| Crystal | Space group | Method | Result |
|---|---|---|---|
| CaPtS3 | R-3 | ML-r2SCAN | effective hole mass 2.0 m_0 |
| Sn3Br2Cl4 | P-1 | ML-r²SCAN+rVV10 | effective hole mass 1.6 m_0 |
| MgLi2O4 | I41/amd | ML-r²SCAN+U | effective hole mass 3.0 m_0 |
| K2TlMnCl8 | P-1 | ML-r²SCAN+U+rVV10 | effective hole mass 7 m_0 |
| Pt2Sc2O7 | Fd-3m | ML-r2SCAN | effective hole mass 1.9 m_0 |
| Cs2MgSe2 | Ibam | ML-r²SCAN+rVV10 | effective hole mass 2.0 m_0 |
| HfTe3O8 | Ia-3 | ML-r²SCAN, averaged at 300 K, over all directions | mean hole effective mass mh* 9 m_0 |
| Sr4PdS3O7 | Pmn21 | ML-r2SCAN | effective hole mass 2.6 m_0 |
| C4H10P4S2 | P-1 | ML-r²SCAN+rVV10 | effective hole mass 3.1 m_0 |
| Th2N2S | P-3m1 | ML-r2SCAN | effective hole mass 0.9 m_0 |
| ZnSn7Nb8O28 | C2 | ML-r2SCAN | effective hole mass 3.0 m_0 |
| GdGaCrO6 | P42nm | ML-r2SCAN | effective hole mass 2.1 m_0 |